These notes report only estimates from a machine-learned model of what the named methods would give, not calculations or measurements. Some random noise has been added.

Note on the Sr$_\text{Ge}$–Ga$_\text{Si}$ center in zinc-blende Si$_{0.5}$Ge$_{0.5}$ (atomically ordered alloy): pairing energy (energy cost of separating the pair) for neutral defects with ML-predicted HSE06 is about 0.9 eV.
Within ML-predicted r2SCAN, the best-site segregation energy (interface minus semiconductor interior) for the Bi_Si substitutional defect at the Cu/Si (100) interface (remark: an idealized interface) comes to about -0.9 eV.
System: the Al_Si substitutional defect at the buried interface of Ta5Si3-covered SiGe (100) (remark: an idealized interface); functional: ML-predicted r2SCAN; interface segregation energy (referenced to the dopant inside the semiconductor, negative if the best interface site attracts it): -0.6 eV.
For an interstitial sodium atom trapped by the Al2V complex in Ge, the ML-predicted HSE06 sequential binding energy (energy with which the preformed neutral cluster holds one further neutral interstitial) is 1.09 eV.
Turning to the vacancy-dopant cluster SSnV in diamond cubic Si (Fd-3m), the ML-predicted HSE06 total binding energy (energy released on assembling the neutral cluster from isolated neutral defects) amounts to 4.3 eV.
System: a single scandium interstitial at the interface between YSi and SiGe (110) (remark: an idealized interface); functional: ML-predicted r2SCAN; segregation energy per dopant atom: -1.8 eV.
With the ML-predicted r2SCAN functional, the segregation energy (best interface site versus semiconductor bulk, negative values favour pile-up) for the Cr_i defect sitting between the AuGa (relaxed from COD 9008926) film and the SiGe (100) surface (remark: an idealized interface) works out to about -1.6 eV.
Note that the ML-predicted r2SCAN work of adhesion (energy per area to part the interface into relaxed surfaces, leaving the impurity where the energy is lower) for LaAlO3 (10-14) covered first with hydrogen at 0.60 monolayer coverage and then with Ru (0001) (remark: not checked against measurements) is 0.4 J m-2.
[ML-predicted r2SCAN] The relaxed work of separation (impurity left on the energetically preferred surface) for Co (0001) on TaN-terminated Ta2N (-12-11) with hydrogen impurities at 1.2e15 cm⁻² where the two meet (remark: not checked against measurements) is 2.97 J m-2.
The predicted incremental binding energy (separate cluster and interstitial minus the combined complex, all neutral) for the defect in diamond cubic elemental silicon (#227) made by adding a single copper interstitial to the vacancy-centred Te4V cluster, using ML-predicted HSE06, is 1.0 eV.
We consider the Fe_i defect at the junction of NiGa and SiGe (100) (remark: an idealized interface), for which the ML-predicted r2SCAN segregation energy (negative when the best interface site is more stable than a site inside the semiconductor) is about -2.76 eV.
This section concerns the Au (111)-on-BeO (11-20) interface carrying oxygen at 12.8 atoms per nm² (remark: this method failed a lab check: a work of adhesion's change between two substrates), whose impurity-modified work of separation in ML-predicted r2SCAN+rVV10 is about 0.4 J m-2.
We consider Mg on Si's site next to Sr on Si's site in diamond cubic Si (Fd-3m), for which the ML-predicted HSE06 Eb for neutral pair from neutral constituents (positive if bound) is 2.4 eV.
Going by ML-predicted HSE06, the complex binding energy (positive if bound) for neutral defects for Na at an interstitial site paired with substitutional Mn on the Si site in zinc-blende SiGe (modeled as an ordered alloy) should be 1.3 eV.
Note on the Yb (fcc)/Si (100) heterointerface hosting the boron-on-Si substitution (remark: an idealized interface): segregation energy (final minus initial energy as the dopant leaves the semiconductor interior for the best interface site) with ML-predicted r2SCAN is about -0.7 eV.
ML-predicted r2SCAN | one sulfur atom in an interstitial position at the a-TiO2/Si (100) interface (remark: an idealized interface; a learned potential made the glass) | segregation energy (final minus initial energy as the dopant leaves the semiconductor interior for the best interface site) | -2.4 eV
ML-predicted HSE06 pair binding energy (positive means attraction) for neutral defects for the complex formed by substitutional Co on the Zr site and the Na interstitial in ZrHfO4 (Pc, no. 7, ordered arrangement of the alloy atoms): 5.25 eV.
